Estimated by a model fitted to DFT

According to estimated r²SCAN+rVV10, the rhombohedral Ti₈C₅(01-12)/delafossite CuCrO₂(1-102) interface (remark: this method failed a lab check: work of separation) has a work of separation of 2.59 J/m².
According to estimated r²SCAN+rVV10, the hexagonal SrAg₅(0001)/body-centered tetragonal In(101) interface has a work of separation of 1.67 J/m².